Surrogate-model predictions

Within ML-estimated HSE06 hybrid DFT, the aluminum–gallium complex (Al_W–Ga_W) in 2H-WSe2 (remark: shallow levels aren't counted) is found to have a transition level above valence band (-1/-2) of 0.66 eV.
Within ML-estimated HSE06 hybrid DFT, I on As's site next to N on As's site in zinc-blende GaAs (F-43m) (remark: shallow levels aren't counted) is found to have a transition level above valence band (+2/0) of 1.16 eV.
Within ML-estimated HSE06 hybrid DFT, the titanium–zirconium complex (Ti_Al–Zr_La) in rhombohedral AlLaO3 (#167) (remark: shallow levels aren't counted) is found to have a transition level above valence band (0/-1) of 5.33 eV.
Within surrogate HSE06 hybrid DFT, the arsenic–indium complex (As_Zr–In_Zr) in monoclinic ZrO2 (#14) (remark: shallow levels aren't counted) is found to have a transition level above valence band (+2/+1) of 0.35 eV.